Machine-learning estimates, not calculations

crystal  theory  interfacial work of separation [J/m²]
NbSe2 (0001) (P63/mmc)/Ti2N (110) (P42/mnm)  ML-estimated r2SCAN+rVV10  3.02
Li2O (111) (Fm-3m)/GdScO3 (110) (Pnma)  ML-estimated r2SCAN+rVV10  1.09